Approximate values from a learned model for materials that may not exist.

Task: estimate the ML-r²SCAN with HSE06 band edges result for antisite aluminum on the gallium sublattice in ordered Ga$_{0.25}$Al$_{0.75}$P in Pmn2$_1$, No. 31 (in the growth environment that most promotes this defect) (remark: further charges may be stable).
Answer: formation energy with Fermi level in mid gap -0.1 eV

Q: What does ML-r²SCAN with HSE06 band edges give for bromine substituting for oxygen in Na$_2$HgO$_2$ in I4/mmm, No. 139 (in the growth environment that most promotes this defect) (remark: further charges may be stable)?
A: The formation energy with Fermi level in mid gap is 2.1 eV.

Task: estimate the ML-r²SCAN with HSE06 band edges result for potassium substituting for barium in Ba$_4$Ga$_2$O$_7$ in P2$_1$/c, No. 14 (in the growth environment that most promotes this defect) (remark: further charges may be stable).
Answer: formation energy with Fermi level in mid gap -0.5 eV

Task: estimate the ML model of the study of a defect (r²SCAN, against HSE06's band edges) result for a hydrogen interstitial in alumotantite (AlTaO$_4$) (remark: further charges may be stable).
Answer: defect's formation energy in mid-gap, under the growth that favours it 0.1 eV

Task: estimate the ML-r²SCAN+rVV10 with HSE06 band edges result for oxygen substituting for arsenic in ordered AlSb$_{0.5}$As$_{0.5}$ in P$\bar{4}$m2, No. 115 (in the growth environment that most promotes this defect) (remark: further charges may be stable).
Answer: formation energy with Fermi level in mid gap 2.9 eV

Task: estimate the ML-r²SCAN with HSE06 band edges result for a native lithium interstitial in Li$_7$SbTe$_3$S$_3$ in R3m, No. 160 (in the growth environment that most promotes this defect) (remark: further charges may be stable).
Answer: formation energy with Fermi level in mid gap 0.4 eV

Task: estimate the ML-r²SCAN with HSE06 band edges result for zinc substituting for indium in ordered In$_{0.5}$Al$_{0.5}$P in P$\bar{4}$m2, No. 115 (in the growth environment that most promotes this defect) (remark: further charges may be stable).
Answer: formation energy with Fermi level in mid gap 0.0 eV

Q: What does an ML model of the study of a defect (r²SCAN, against HSE06's band edges) give for a hydrogen interstitial in BeGeAs$_2$ in P4$_1$2$_1$2, No. 92 (remark: further charges may be stable)?
A: The defect's formation energy in mid-gap, under the growth that favours it is 1.8 eV.

Q: What does ML-r²SCAN+rVV10 with HSE06 band edges give for B on Si's site in Al2Si4O11 in P-1 (in the growth that favours it most) (remark: further charges may be stable)?
A: The formation energy with Fermi level in mid gap is 0.1 eV.

Q: What does an ML model of the study of a defect (r²SCAN+rVV10, against HSE06's band edges) give for a lithium interstitial in CuInAl$_4$S$_8$ in R3m, No. 160 (remark: further charges may be stable)?
A: The defect's formation energy in mid-gap, under the growth that favours it is 0.7 eV.

Q: What does ML-r²SCAN+rVV10 with HSE06 band edges give for nitrogen substituting for selenium in Rb$_4$Th$_2$(P$_2$Se$_6$)$_3$ in P$\bar{1}$, No. 2 (in the growth environment that most promotes this defect) (remark: further charges may be stable)?
A: The formation energy with Fermi level in mid gap is 1.4 eV.

Task: estimate the ML-r²SCAN with HSE06 band edges result for nitrogen substituting for oxygen in Al$_4$SnO$_7$ in Pmn2$_1$, No. 31 (in the growth environment that most promotes this defect) (remark: further charges may be stable).
Answer: formation energy with Fermi level in mid gap 2.4 eV